Machine-learning estimates, not calculations

A complex of substitutional Ge on the B sublattice and a Ni_B substitution in cubic BAs was studied in ML-predicted HSE06 (remark: shallow levels aren't counted), where its +1/0 transition level relative to the CBM (downward) equals 1.39 eV.
A vacancy of Si next to interstitial Be in orthorhombic Si2N2O was studied in ML-estimated HSE06 (remark: shallow levels aren't counted), where its -2/-3 level relative to the VBM equals 5.55 eV.
The N-on-O substitution paired with a vacant Zr site at nearest-neighbour distance in monoclinic ZrO2 was studied in surrogate HSE06 (remark: shallow levels aren't counted), where its ε(+1/0) referenced to the valence band edge equals 2.49 eV.
Interstitial vanadium diffusion in wurtzite beryllium oxide (q = +3) was studied in ML-estimated r²SCAN, where its migration barrier equals 2.02 eV.
Within surrogate HSE06, P on the Y site beside P in place of one O atom in bixbyite Y2O3 is found to have a binding energy (positive if they attract) (P_O(-1) + P_Y(0) → P_O–P_Y(-1)) of 1.87 eV.
The C_La-N_O complex in A-type La2O3 was studied in ML-predicted HSE06 (remark: shallow levels aren't counted), where its energy of the -4/-6 transition above the valence band top equals 4.7 eV.
Sn on Ge's site next to Zn on Si's site in zinc-blende SiGe (an ordered alloy) was studied in surrogate HSE06, where its binding energy (positive if they attract) (Sn_Ge(0) + Zn_Si(-1) → Sn_Ge–Zn_Si(-1)) equals 0.14 eV.
B at a site normally held by W in the first coordination shell of Mn at a site normally held by W in 2H-WS2 [P63/mmc] was studied in ML-HSE06 (remark: shallow levels aren't counted), where its E_C − ε(0/-1) equals 1.21 eV.
Within ML-predicted HSE06, the Ge_C-Be_i complex in C [Fd-3m] is found to have a binding energy (attraction positive) for Ge_C(0) + Be_i(0) → Ge_C–Be_i(0) of 0.07 eV.
Within estimated HSE06, the Ge-on-Ca substitution adjacent to the Y_Ca substitutional defect in alpha-CaF2 is found to have an energy released by the reaction Ge_Ca(+2) + Y_Ca(+1) → Ge_Ca–Y_Ca(+3) of -0.43 eV.
Within estimated HSE06, Ga at a P site beside As on the In site in zinc-blende InP is found to have a charge-neutral pair binding energy of 1.93 eV.
The N vacancy immediately neighbouring Nb occupying one Si site in β-Si3N4 was studied in surrogate HSE06 (remark: shallow levels aren't counted), where its transition level for -1/-2 relative to the VBM equals 4.39 eV.
Within surrogate r2SCAN, Sn substituting C and migrating via a C vacancy carrying total charge -2 in SiC [P63mc] (4H) is found to have a kinetic barrier to long-range diffusion of 4.4 eV.
Within ML-estimated r2SCAN, vacancy-assisted Ti on Al sites (with V_Al) in Al (fcc) is found to have a diffusion barrier of 1.4 eV.
Within surrogate HSE06, the first-neighbour pair formed by one Nb atom in place of a host Al atom and the O_i defect in wurtzite AlN is found to have a binding energy for E_F pinned at mid-gap of 2.56 eV.
Within ML-hybrid DFT (HSE06), a vacancy of O next to interstitial vanadium (V, which isn't a vacancy) in HfO2 [Pca21] is found to have a binding energy of the complex for v_{O}[−1] + vanadium_{i}[−2] → (v_{O}–vanadium_{i})[−3] (> 0 is attractive) of 1.35 eV.
Within ML-HSE06, the Mg monovacancy paired with an extra Ni atom between lattice sites at nearest-neighbour distance in rock-salt MgO (remark: shallow levels aren't counted) is found to have a CBM-referenced depth of ε(-1/-2) of 1.19 eV.
Be on Sn's site next to interstitial H in rutile SnO2 [P42/mnm] was studied in ML-estimated HSE06, where its binding energy for Be_Sn(-2) + H_i(+1) → Be_Sn–H_i(-1) equals 1.72 eV.
Within ML-predicted r2SCAN, Br migration by the interstitial mechanism in TiO2 [I41/amd] (anatase, charge +3) is found to have a rate-limiting migration barrier of 1.28 eV.
Within ML-HSE06, substitutional Y on the Si sublattice next to the O vacancy in HfSiO4 [I41/amd] (remark: shallow levels aren't counted) is found to have a transition level above valence band (-2/-3) of 6.85 eV.
Ba in place of one W atom paired with C replacing a Se atom in 2H-WSe2 was studied in ML-predicted HSE06, where its charge-conserving binding energy for Ba_W(0) + C_Se(0) → Ba_W–C_Se(0) equals 1.48 eV.
A nearest-neighbor pair of a Na interstitial and Si in place of one Ge atom in diamond-cubic Ge [Fd-3m] was studied in surrogate HSE06, where its binding energy (positive if they attract) (between neutral defects) equals -0.01 eV.
Ca substituting for Ga paired with Ga substituting for N in wurtzite GaN was studied in ML-estimated HSE06, where its binding energy of the pair in charge state +1 equals 1.86 eV.
Within ML-estimated HSE06, Li on In's site next to interstitial Na in cubic In2O3 is found to have a complex binding energy with E_F at the conduction band's bottom of 1.49 eV.